Output of a DFT surrogate for possibly hypothetical materials (not calculations):

orthorhombic tungsten hexafluoride(100) slab by ML-r²SCAN+rVV10 → surface energy γ 0.1 J m-2
Cs1 Li1 O4 Se1(10-10) slab (#159) by ML-DFT (r2SCAN) → surface energy γ 0.3 J m-2
Cu2 Tl2 Zr3(001) slab (#139) by ML-DFT (r2SCAN) → surface energy γ 0.4 J m-2
Au1 Y2(100) slab (#62) by ML-DFT (r2SCAN) → surface energy γ 1.2 J m-2